These calculated values have been blurred a little, so none is exact

When the Ga vacancy adjacent to P-site N (V_Ga–N_P) in zincblende GaP is calculated with approximate HSE06 hybrid DFT (remark: N_P–v_Ga can rearrange into a lower defect; v_Ga can rearrange into a lower defect), the binding energy for N_P⁰ + V_Ga¹⁻ → (N_P-V_Ga)¹⁻ (positive if bound) is 1.14 eV. When Al-site Hf adjacent to O-site C (Hf_Al–C_O) in alpha-Al2O3 is calculated with approximate HSE06 hybrid DFT, the binding energy for C_O²⁺ + Hf_Al¹⁺ → (C_O-Hf_Al)³⁺ (positive if bound) is -0.61 eV. When N-site O adjacent to Al-site Ge (O_N–Ge_Al) in wurtzite AlN is calculated with approximate HSE06 hybrid DFT, the binding energy for Ge_Al¹⁻ + O_N¹⁺ → (Ge_Al-O_N)⁰ (positive if bound) is 2.24 eV. We ran approximate HSE06 hybrid DFT on Cl on O's site next to Ta on Zr's site in monoclinic ZrO2 (space group P21/c) and found that its binding energy for Cl_O⁰ + Ta_Zr⁰ → (Cl_O-Ta_Zr)⁰ (positive if bound) is 0.78 eV. We ran approximate HSE06 hybrid DFT on O-site S adjacent to O-site C (S_O–C_O) in β-Ga2O3 (remark: C_O–S_O(+6) may not be converged; the host may rearrange around C_O–S_O(+6); C_O(+5) may not be converged; S_O(+4) may not be converged; the host may rearrange around S_O(+4)) and found that its binding energy for Fermi level at the host's own trapped hole's level (positive if bound) is -2.93 eV. We ran approximate HSE06 hybrid DFT on interstitial H adjacent to the Si vacancy (H_i–V_Si) in low quartz (SiO2) and found that its binding energy for Fermi energy at the valence band edge (positive if bound) is 2.01 eV. We ran approximate HSE06 hybrid DFT on a lattice vacancy adjacent to Sn at a substitutional site (V_Ge–Sn_Ge) in Ge-I and found that its binding energy for Sn_Ge⁰ + V_Ge¹⁻ → (Sn_Ge-V_Ge)¹⁻ (positive if bound) is 0.97 eV. We ran approximate HSE06 hybrid DFT on interstitial Cu adjacent to Hf-site La (Cu_i–La_Hf) in monoclinic HfO2 and found that its binding energy for neutral defects (positive if bound) is 4.69 eV. When Hf-site Y adjacent to Hf-site W (Y_Hf–W_Hf) in ordered Hf0.5Zr0.5O2 (space group #7) (an ordered alloy) is calculated with approximate HSE06 hybrid DFT, the binding energy for W_Hf²⁺ + Y_Hf¹⁻ → (W_Hf-Y_Hf)¹⁺ (positive if bound) is 0.05 eV. We ran approximate HSE06 hybrid DFT on Te at a substitutional site adjacent to Bi at a substitutional site (Te_Si–Bi_Si) in Si-I and found that its binding energy for Fermi energy at mid-gap (positive if bound) is 0.08 eV. When Ga-site Mn adjacent to Ga-site Al (Mn_Ga–Al_Ga) in wurtzite GaN is calculated with approximate HSE06 hybrid DFT, the binding energy for neutral defects (positive if bound) is -0.56 eV. When P on Si's site next to Ti on Si's site in 4H-SiC (space group P63mc) is calculated with approximate HSE06 hybrid DFT, the binding energy for neutral defects (positive if bound) is 0.79 eV. We ran approximate HSE06 hybrid DFT on the Ga vacancy adjacent to As-site Te (V_Ga–Te_As) in ZB GaAs (remark: v_Ga can rearrange into a lower defect) and found that its binding energy for Te_As¹⁺ + V_Ga²⁻ → (Te_As-V_Ga)¹⁻ (positive if bound) is 1.05 eV. We ran approximate HSE06 hybrid DFT on Zn-site Li adjacent to Zn-site Ga (Li_Zn–Ga_Zn) in zincite (ZnO) (remark: a level of Li_Zn(0) may be missing; Li_Zn probably holds its hole too weakly here) and found that its binding energy for neutral defects (positive if bound) is 2.62 eV. We ran approximate HSE06 hybrid DFT on interstitial H adjacent to Sn-site Zn (H_i–Zn_Sn) in cassiterite (SnO2) and found that its binding energy for Zn_Sn¹⁻ + H_i¹⁺ → (Zn_Sn-H_i)⁰ (positive if bound) is 0.97 eV. When an O interstitial adjacent to In-site W (O_i–W_In) in InGaZnO4 (space group #10) (an ordered alloy) is calculated with approximate HSE06 hybrid DFT (remark: the host may rearrange around W_In–O_i(0)), the binding energy for Fermi energy at the conduction band edge (positive if bound) is 2.03 eV.